# ML estimates for materials that may not exist

Task: estimate the ML-DFT-r2SCAN result for Y₄Lu₂O in P2₁/m, #11.
Answer: stiffness coefficient c13 29 GPa

Task: estimate the ML-r²SCAN shifted to the HSE06 gap result for HoAgSe₂ in I4₁md, #109 (remark: 4f levels left out).
Answer: predicted optical absorption onset relative to E_g 1.161 eV

Task: estimate the ML-r²SCAN + spin-orbit coupling result for Rb₆GaP₃ in P1̄, #2.
Answer: coefficient α of the linear-in-k spin splitting in the conduction band 0.0000 eV Å

Task: estimate the ML-DFT-r2SCAN result for the (210) surface of NaF in Pm-3m.
Answer: mean tensile surface stress (τ_11 + τ_22)/2 0.60 N/m

Task: estimate the ML-r²SCAN+rVV10 result for In₂SnS in I4̄2d, #122.
Answer: θ_D (from mean phonon frequency) 260 K

Task: estimate the ML-DFT-r2SCAN result for Ti₅Co₇Pd₃ in P4₂/mmc, #131.
Answer: width of the photon-energy range with hyperbolic dispersion 0.000 eV

Q: What does ML-DFT-r2SCAN give for InSbP₂ in I4̄2d, #122?
A: The density ρ is 4.53 g/cm3.

Task: estimate the ML-DFT-r2SCAN result for BaGdCdI3O13 in Pmma.
Answer: F_vib(298 K) 27 meV atom⁻¹